| formula | symmetry | functional | CBM effective mass [m₀] |
|---|---|---|---|
| CdIn2SnN4 | P-6m2 | ML-r2SCAN, without spin-orbit coupling, over all directions | 0.085 |
| BaThPbS2Cl5 | Cmcm | ML-r2SCAN+rVV10 | 2.08 |